Approximate values from a learned model for materials that may not exist (not calculations).

ScLa₄Sb₄N₃ in P2₁/m | ML-PBEsol | bulk resistivity at room temperature 53 μΩ cm
Ba₃Sm₇Si₁₄AgRu₁₄ in I4/mmm | ML-r2SCAN (remark: 4f levels left out) | predicted band-gap energy 0.00 eV
CaP₃ (calcium triphosphide) in P1̄ | ML-r2SCAN | shear modulus of elasticity 33.4 GPa
Al0.9375Ga0.0625P/In0.375Al0.625As0.25P0.75 on GaAs(110) | ML-HSE06 + SOC (remark: this method failed a lab check) | VBO (Al₀.₉₃₇₅Ga₀.₀₆₂₅P − In₀.₃₇₅Al₀.₆₂₅As₀.₂₅P₀.₇₅) -0.23 eV
CaHfS3 in Pnma | ML-r2SCAN | high-frequency dielectric constant ε∞ (r2SCAN) 7.44
TlSn2F5 in P3, (0001) surface | ML-r2SCAN | ionisation energy 5.76 eV
MoCu₂Br₆ in R3̄ | ML-HSE06 | predicted band-gap energy 0.11 eV
AlNiNb₆ in P3m1 | ML-PBEsol | shear modulus of elasticity 65 GPa